These calculated values have been blurred a little, so none is exact

With approximate hybrid DFT (HSE06), we obtain for Ba on Hf's site next to interstitial F in monoclinic HfO2 (P21/c) (remark: Ba_Hf–F_i can rearrange into a lower defect; the host may rearrange around Ba_Hf(0); F_i can rearrange into a lower defect) an association energy for (Ba_Hf-F_i)[1−] from Ba_Hf[0] + F_i[1−] (energy cost of separating the pair) of 1.67 eV.

With approximate hybrid DFT (HSE06), we obtain for F on O's site next to Si on La's site in hexagonal La2O3 (P-3m1) (remark: some electrons of F_O–Si_La(-5) may be the host's own; F_O–Si_La(-5) may not be converged; the host may rearrange around F_O–Si_La(-5)) an association energy for (F_O-Si_La)[5−] from F_O[1−] + Si_La[1−] + 3 e⁻ (energy cost of separating the pair) of 2.66 eV.